| Compound | Space group | System | Method | Remark | Result |
|---|---|---|---|---|---|
| ZrC (110)/Au (001) interface | - | - | ML-r2SCAN+rVV10 | this method failed a lab check | interface separation energy 3.02 J/m^2 |
| TaAs (001) contact on InS (100) | - | - | ML-r2SCAN+rVV10 with HSE06 band edges | this method failed a lab check | Schottky barrier height for electrons 0.36 eV |
| Ba$_3$Ag$_3$Bi$_2$Rh$_2$Br$_{21}$(-123) slab | P-1 | - | ML-r2SCAN+rVV10 | - | surface energy σ 0.28 J/m^2 |
| RaIn$_4$S$_7$ | Pc | - | ML-DFT (r2SCAN) | - | ΔH$_f$ -1.04 eV atom⁻¹ |
| K2Sc2As2O | Aem2 | C on As's site | ML-DD-RSH-CAM | further charges may be stable | donor level (0/+1) above E$_v$ 0.25 eV |
| Zr2NiN | P63/mmc | (10-11) surface | ML-DFT (r2SCAN) | - | surface energy σ 1.75 J/m^2 |
| CrRuIr$_6$ | P4/mmm | - | ML-DFT (r2SCAN) | - | ΔH$_f$ -0.12 eV atom⁻¹ |
| amorphous B$_{41}$Ni$_{32}$Ta$_{27}$ | - | - | ML-DFT (r2SCAN) | a learned potential made the glass | formation energy E$_f$ -0.29 eV atom⁻¹ |